| crystal | space group | case | functional | remark | result |
|---|---|---|---|---|---|
| Sr2YBiO6 | Pn-3 | nitrogen-on-oxygen substitution (NO) | ML-r2SCAN with HSE06 band edges | further charges may be stable | (0/-) CTL above the VBM 2.26 eV |
| cubic PbMnO3 | - | - | ML-r²SCAN | - | estimated band gap 0.00 eV |
| amorphous In14As47S39 (at.%) | - | - | ML-r2SCAN+rVV10 | a learned potential made the glass | formation energy relative to the pure elements -0.17 eV per atom |
| BaO (100) with a V3S (110) overlayer | - | - | ML-r2SCAN+rVV10 with HSE06 band edges | this method failed a lab check | barrier height ΦBn 0.14 eV |
| TlCu5O3 | P-3m1 | - | ML-r2SCAN+U and HSE06 | - | high-frequency dielectric constant ε∞ 5.78 |
| amorphous Si52Na41Ti7 oxide | - | - | ML-r2SCAN+rVV10 | a learned potential made the glass | Young's modulus 52.1 GPa |
| C8H4O4Cu | R3 | - | ML-r2SCAN+rVV10 | - | hole effective mass mp* 13.2 m₀ |
| PbClF (001)/As2O5 (100) interface | - | - | ML-r2SCAN+rVV10 | this method failed a lab check | work of separation 0.47 J m⁻² |